Estimates for ideal, clean interfaces

α-Pt2Si(112)/tetragonal AlInAs2(001) [zincblende (100)] stack by estimated r2SCAN+rVV10 (remark: this method failed a lab check: work of separation) → interfacial work of separation 1.4 J m⁻²
anti-Ruddlesden–Popper Ca4Bi2O(001)/trigonal Ho2O2Se(0001) stack by estimated r2SCAN+rVV10 → interfacial work of separation 0.6 J m⁻²
zircon-type YVO4(100)/orthorhombic Ba3P4(010) stack by estimated r2SCAN+rVV10 → interfacial work of separation 0.8 J m⁻²
monoclinic VS4(11-1)/orthorhombic PbBr2(001) stack by estimated r2SCAN+rVV10 → interfacial work of separation 0.3 J m⁻²
rhombohedral Pt3Te4(0001)/bcc V(100) stack by estimated r2SCAN+rVV10 → interfacial work of separation 2.2 J m⁻²
Pm-3m CoAl(110) on P-3m1 MgBr2(0001) by estimated r2SCAN+rVV10 (remark: this method failed a lab check: work of separation) → interfacial work of separation 0.2 J m⁻²
hexagonal perovskite Ba5Ta4O15(0001)/tetragonal PbClF(001) stack by estimated r2SCAN+rVV10 → interfacial work of separation 0.3 J m⁻²
cubic LaNi2(100)/α-Ti3AlC2(0001) stack by estimated r2SCAN+rVV10 → interfacial work of separation 3.5 J m⁻²
monoclinic Hf2Te(001)/tetragonal BiOF(001) stack by estimated r2SCAN+rVV10 (remark: this method failed a lab check: work of separation) → interfacial work of separation 0.9 J m⁻²
cubic Ir(110)/tetragonal MgF2(100) stack by estimated r2SCAN+rVV10 (remark: this method failed a lab check: work of separation) → interfacial work of separation 0.6 J m⁻²
P213 CoSi(111) on P-3m1 PtSe2(0001) by estimated r2SCAN+rVV10 → interfacial work of separation 2.2 J m⁻²
bcc Li(100)/tetragonal Ta2Se(001) stack by estimated r2SCAN+rVV10 → interfacial work of separation 1 J m⁻²
W-terminated tungsten carbide-structured WC(0001)/Ce(001) interface by estimated r2SCAN+rVV10 (remark: this method has passed no lab check, and failed one on pairs that react) → interfacial work of separation 3.4 J m⁻²
tetragonal NbPd3(101)/tetragonal FeNi(100) stack by estimated r2SCAN+rVV10 → interfacial work of separation 4.8 J m⁻²
scheelite-structured SrMoO4(001)/Fe(110) interface by estimated r2SCAN+rVV10 (remark: this method failed a lab check: a work of adhesion's change between two substrates) → interfacial work of separation 1.2 J m⁻²
hexagonal Pt2Ge(10-11)/NaTl-type LiGa(110) stack by estimated r2SCAN+rVV10 → interfacial work of separation 2.6 J m⁻²
Fm-3m Al(111) on Fm-3m Ir(110) by estimated r2SCAN+rVV10 → interfacial work of separation 5.7 J m⁻²
Td-WTe2(001)/cubic PbTe(100) stack by estimated r2SCAN+rVV10 (remark: this method failed a lab check: work of separation) → interfacial work of separation 0.3 J m⁻²
P-3m1 Ti2O(0001) on R3m InSe(0001) by estimated r2SCAN+rVV10 (remark: this method failed a lab check: work of separation) → interfacial work of separation 2.3 J m⁻²
fcc Co(100)/tetragonal TiGa3(112) stack by estimated r2SCAN+rVV10 → interfacial work of separation 3.7 J m⁻²
zinc-blende ZnTe(110)/vacancy-ordered double perovskite Cs2ZrCl6(100) stack by estimated r2SCAN+rVV10 → interfacial work of separation 0.1 J m⁻²
1T'-MoTe2(001)/pyrochlore Bi2Ru2O7(111) stack by estimated r2SCAN+rVV10 → interfacial work of separation 1 J m⁻²
Pb-terminated tetragonal perovskite-structured PbTiO3(100)/Co(0001) interface by estimated r2SCAN+rVV10 (remark: this method failed a lab check: a work of adhesion's change between two substrates) → interfacial work of separation 1 J m⁻²
cubic LaCd(100)/monoclinic Pd7Se2(10-1) stack by estimated r2SCAN+rVV10 → interfacial work of separation 3.8 J m⁻²